Estimated by a model fitted to DFT

BaMoO3(110) on In6S7(100) / surrogate r²SCAN+rVV10 (remark: this method failed a lab check: work of separation) / work of interfacial separation: 1.3 J m-2
Rh(110) on KAgO(101) / surrogate r²SCAN+rVV10 (remark: this method failed a lab check: work of separation) / work of interfacial separation: 1.37 J m-2
Cmcm YSi(111) on Pnma Co2Si(101) / surrogate r²SCAN+rVV10 / work of interfacial separation: 3.45 J m-2
Pd2B(101) on YbIn(110) / surrogate r²SCAN+rVV10 / work of interfacial separation: 3.14 J m-2
SrIn2O4(100) on ScCl3(0001) / surrogate r²SCAN+rVV10 / work of interfacial separation: 0.32 J m-2
Fm-3m Pd(111) on Pnma Ni2Si(001) / surrogate r²SCAN+rVV10 / work of interfacial separation: 4.55 J m-2
Fm-3m Co2MnSn(110) on I4/mcm Mo5Ge3(110) / surrogate r²SCAN+rVV10 / work of interfacial separation: 3.68 J m-2
CoGa3(111) on YSi(010) / surrogate r²SCAN+rVV10 / work of interfacial separation: 2.23 J m-2